Estimates, from a fitted model

Columns: ML-estimated bandgap [eV]; ML-estimated Debye temperature [kelvin]; ML-estimated linear thermal expansivity [10⁻⁶ K⁻¹]
Cu0.8Sr0.2O: 0.99 340 13.5
Ru₀.₅In₀.₅S₁.₉₅: 1.24 300 8.8
AsO8N4Cl (space group Pbcn): 3.47 230 28.4
Y₂ZnSe₄: 1.81 240 9.4
La2Cu2Te2O3 (space group I4/mmm): 1.13 250 15.0
Ba₀.₉Sr₀.₁Si₂: 1.24 300 12.3
Cs₀.₅Rb₀.₅Ca₂Nb₃O₁₀: 3.52 420 11.0
BaSi₁.₈Ti₀.₂O₅: 4.59 470 7.8
H₃₀Ru₂PtN₁₀Cl₁₀: 2.30 270 27.0
Ba₃NiPt₂O₉: 1.32 270 12.3
Co₀.₁₆Sn₀.₈₄O₂: 3.21 520 5.8
Zn₂GeSe₄: 2.11 250 9.9
BaLi₂SiS₄: 4.22 310 15.7
HgSnN₂: 0.87 290 5.9
Zr0.67Hf0.33O2: 5.15 540 6.7
Pr0.4Ca0.6C2 (space group C2/m): 1.86 320 13.0
Ni0.01Zn0.99O: 3.32 420 4.4
Zn₃Sn₄F₂₀: 6.44 300 24.5
cubic Tl₂HgS₄ (space group Fd3̄m): 1.47 150 16.0
Sb0.04As0.96F3 (space group R-3): 5.79 180 34.5
cubic Gd₂Y₃Co₃O₁₂ (space group Ia3̄d): 2.06 470 8.6
AsPOs: 0.96 470 6.7
Sr₃Sc₂Fe₂S₂O₅: 1.70 360 12.2
Cu₈GeTe₆: 0.62 210 14.7